Formula & Symmetry & Functional & Splitting between the top valence band and the next same-spin band [eV] \\
\hline
Na₉MgU₃Ge₆Te₁₉ & P1 & ML-r2SCAN+rVV10 & 0.052 \\
BaCoF₄ & Cc & ML-r2SCAN+U & 0.005 \\